Machine-learning estimates, not calculations

R-3m Bi2Te2Se(0001) on I4/mmm OsAl2(001) by surrogate r²SCAN+rVV10 => work of separation 0.8 J/m²
Cmcm SrSn(001)/P6₃/mmc Ru(0001) junction by surrogate r²SCAN+rVV10 => work of separation 2.2 J/m²